Output of a DFT surrogate for known or invented materials:

Compound, Symmetry, System, Method, Remark, Result
"AgTaO3/Bi0.5La0.5ScO3 heterojunction, strained to SrHfO3 (001)", -, -, an ML model of a dielectric-dependent hybrid + SOC, this method failed a lab check, CBO (La0.5Bi0.5ScO3 relative to AgTaO3) 0.7 eV
WMo2Se6, "Cmcm, #63", -, ML-DFT (r2SCAN), -, ε(0) 12
AgMg (110) on a TiAl-terminated Ti3AlC (111) substrate, -, -, ML-r2SCAN+rVV10, this method failed a lab check, work of separation W_sep 2.8 J/m^2
Sr4Zr3Ge, "Pmm2, #25", -, ML-DFT (r2SCAN), -, free-carrier plasma frequency 1.7 eV
TiV2Cl6, P-31m, -, ML-r2SCAN+U+rVV10, -, rigidity modulus 14 GPa
F-43m BeS(110) on P4/nmm Bi2OS2(001), -, -, ML-r2SCAN+rVV10 with HSE06 band edges, -, VBO (BeS relative to Bi2OS2) -1.0 eV
Mg3Si6B3NO18, Imma, -, ML-DFT (r2SCAN), -, predicted band gap 5.6 eV
BaYO(BO3), "Ama2, #40", "(111) slab, from the bulk band edges", ML-hybrid DFT (HSE06), -, ionization energy 5.9 eV
LiMnFeF6, "P321, #150", -, ML-r2SCAN+U, without LO-TO splitting, ω_max(Γ) 560 1/cm
Hg2CuS2I2 bilayer, -, -, ML-r2SCAN+rVV10, this method failed a lab check, ideal work of separation 0.29 J/m^2
Ba3Li6Zr6WO21, "Pmna, #53", -, ML-DFT (r2SCAN), -, rigidity modulus 75 GPa
RbLaZnTe3, Cmcm, -, ML-DFT (r2SCAN), -, rigidity modulus 9 GPa
CoAl (110) on a CaO (001) substrate, -, -, ML-r2SCAN+rVV10 with HSE06 band edges, -, n-type barrier height 2.9 eV
Na2Y4SnSe2S6, C2/m, -, ML-r2SCAN and HSE06, -, ε(0) 22
1L-GaSe/CoSi2 (111) interface, -, -, ML-r2SCAN+rVV10 with HSE06 band edges, this method failed a lab check, n-type barrier height 1.8 eV
H2C5N2F4, "P-4m2, #115", -, ML-r2SCAN+rVV10, -, predicted band gap 4.7 eV
CoAl (110)/RbBr (100) stack, -, -, ML-r2SCAN+rVV10 with HSE06 band edges, this method failed a lab check, n-type barrier height 2.1 eV
ZrCu6Si2(111), "P4/mmm, #123", -, ML-r2SCAN+rVV10, -, electron work function 4.6 eV
Pnma MoO3(100) on C2/c Li3TaO4(001), -, -, ML-r2SCAN+rVV10 with HSE06 band edges, -, VBO (MoO3 relative to Li3TaO4) -1.6 eV
Mg3(BS3)2, "Pnnm, #58", "native boron interstitial, at the allowed chemical potentials that minimize its formation energy", ML-r2SCAN with HSE06 band edges, further charges may be stable, formation energy with the Fermi level at midgap 3.3 eV
amorphous Ge35As40Te25, -, -, ML-r2SCAN+rVV10, a learned potential made the glass, E-modulus 34 GPa
S45Sb28Si27 glass, -, -, an ML model of a learned potential, -, volumetric mass density 3.0 g/cm³
ZrPtGa(101), "Pnma, #62", -, ML-DFT (r2SCAN), -, electron work function 3.9 eV
PtV/Al2O3 gate stack, -, -, ML-DFT (r2SCAN), a learned potential made the glass, work per unit area to separate the interface without relaxation 2.1 J/m^2